Machine-learning estimates, not calculations

- o-HfO2 (Pca21), substitutional I on the O site paired with Cu on the Hf sublattice at nearest-neighbour distance: ML-estimated HSE06 (remark: shallow levels aren't counted) energy of the -1/-2 transition above the valence band top 2.75 eV
- monoclinic ZrO2, Cu on the Zr sublattice paired with the Al-on-Zr substitution at nearest-neighbour distance: ML-predicted HSE06 (remark: shallow levels aren't counted) -1/-2 level relative to the VBM 1.45 eV